Learned estimates of DFT results for materials that may not exist (not first-principles results):

Formula; Symmetry; System; Functional; Remark; Result
(20-1)-oriented V₂Mg₃Si₄O₁₄ surface; C2/c, No. 15; from the bulk band edges; ML-r2SCAN meta-GGA; -; ionization potential 5.50 eV
Cs4Co2Mo2N7; C2/c; -; ML-r2SCAN meta-GGA; without LO-TO splitting; highest zone-center phonon frequency 950 cm⁻¹
glassy Si-Se-Ge-Ga (27 at.% Se, 14 at.% Ge and 11 at.% Ga, balance Si); -; -; ML-r2SCAN+D3; a learned potential made the glass; formation energy -0.25 eV/atom
Ag (silver); -; Si at infinite dilution; ML-r2SCAN meta-GGA; -; heat of solution from its element 0.88 eV
amorphous In60Si40 oxide; -; -; ML-r2SCAN+rVV10; a learned potential made the glass; density 5.05 g/cm³
monolayer ZrSe3 on Y(10-10); -; -; ML-r2SCAN+rVV10 with HSE06 band edges; this method failed a lab check; electron barrier 0.10 eV
Au₆Cu₆Ga₂Sc₃Ca₂; I4mm, No. 107; -; ML-r2SCAN meta-GGA; -; formation energy -0.49 eV per atom
glassy zinc gallium indium zirconium oxide (Ga/(Zn+Ga+In+Zr) = 0.19, In/(Zn+Ga+In+Zr) = 0.16, Zr/(Zn+Ga+In+Zr) = 0.04); -; -; ML-r2SCAN+rVV10; a learned potential made the glass; formation energy -1.78 eV/atom